According to ML-HSE06 + SOC, In0.3125Ga0.6875Sb/AlSb on InP(001) (remark: this method failed a lab check) has a hole barrier from the first layer into the second of 0.58 eV.
According to ML-HSE06, cesium lanthanum sulfide (CsLaS2) (R-3m, rhombohedral) has an electronic permittivity of 4.32.